Estimates from a network trained on simulations for materials that may not exist (not first-principles results):

formula  symmetry  system  theory  remark  result
(211)-oriented Ni2DyP2 surface  I4/mmm  -  an ML model of the study of adsorption in HSE06 (starting from r²SCAN's structures)  -  ΔE_H* (HSE06) -0.06 eV
CoPN2  Pna21  -  ML-r²SCAN  -  ε_inf 7.94
AlGeO3  C2/m  C on O's site, in the growth that favours it most  ML-r²SCAN with HSE06 band edges  further charges may be stable  formation energy with the Fermi level at midgap 5.21 eV
h-BN monolayer in contact with V(100)  -  -  ML-r²SCAN+rVV10 with HSE06 band edges  this method failed a lab check  Schottky barrier Φn 1.99 eV